A fitted model's guesses for materials that may not exist.

1. SiSn2Te3Se3 (P3): ML-r2SCAN shifted to the HSE06 gap+SOC birefringence at long wavelengths 0.203